A fitted model's guesses for possibly hypothetical materials:

Fm-3m CaTe(100) on Pmc21 InGaN2(010) [wurtzite (10-10)] / ML-r2SCAN+rVV10 (remark: this method failed a lab check) / work of separation: 0.95 J/m²
P-4m2 HgCdTe2(100) [zincblende (110)] on Pnma Ca2Ge(011) / ML-r2SCAN+rVV10 (remark: this method failed a lab check) / work of separation: 1.34 J/m²
F-43m ThNiSn(110) on F-43m BP(100) / ML-r2SCAN+rVV10 (remark: this method failed a lab check) / work of separation: 2.66 J/m²
LaYO₃ (100) deposited on MoSi₂ (110) / ML-r2SCAN+rVV10 (remark: this method failed a lab check) / work of separation: 1.72 J/m²
Pm-3m YPt3(100) on P21/c Ba2TiO4(001) / ML-r2SCAN+rVV10 (remark: this method failed a lab check) / work of separation: 1.25 J/m²
NbFeSb (110) deposited on LaCuOS (102), lattice match 2 / ML-r2SCAN+rVV10 (remark: this method failed a lab check) / work of separation: 1.59 J/m²
P-4m2 InGaP2(100) [zincblende (110)] on R-3c NdAlO3(01-12) / ML-r2SCAN+rVV10 (remark: this method failed a lab check) / work of separation: 1.47 J/m²
LaP (100) deposited on trigonal SiO₂ (101̄0) / ML-r2SCAN+rVV10 (remark: this method failed a lab check) / work of separation: 1.89 J/m²
Pnma YF3(010) on I4/mcm KInTe2(100) / ML-r2SCAN+rVV10 (remark: this method failed a lab check) / work of separation: 0.30 J/m²
LaCuO₃ (112̄0) deposited on IrO₂ (100) / ML-r2SCAN+rVV10 (remark: this method failed a lab check) / work of separation: 3.06 J/m²
I41/a CaWO4(001) on Fm-3m LaSe(100) / ML-r2SCAN+rVV10 (remark: this method failed a lab check) / work of separation: 1.08 J/m²
Fm-3m TaC(100) on I41/amd HfSiO4(110) / ML-r2SCAN+rVV10 (remark: this method failed a lab check) / work of separation: 1.02 J/m²